| crystal | symmetry | case | method | remark | (+1/0) defect level above the top of the valence band [eV] |
|---|---|---|---|---|---|
| In3AlP4 | P-43m | Sn on In's site | ML-hybrid DFT (HSE06) | further charges may be stable | 2.0 |